Values estimated by a neural network for possibly hypothetical materials.

ML-r2SCAN, against HSE06's band edges run on ordered W0.5Mo0.5O3 (space group Amm2, no. 38), Ag dopant on a Mo site finished: deepest defect energy level (above the VBM or below the CBM, whichever is closer) = 1.32 eV
ML-r2SCAN, against HSE06's band edges run on Ba2Ta2O7 (space group Cmcm), interstitial Zn finished: deepest defect energy level (above the VBM or below the CBM, whichever is closer) = 0.53 eV
ML-r2SCAN, against HSE06's band edges run on LuYAl2O6 (space group P21/m), interstitial Cu finished: deepest defect energy level (above the VBM or below the CBM, whichever is closer) = 2.08 eV
ML-r2SCAN, against HSE06's band edges run on ordered Ga0.75Al0.25P (space group I-42m, no. 121), interstitial N atom finished: deepest defect energy level (above the VBM or below the CBM, whichever is closer) = 0.90 eV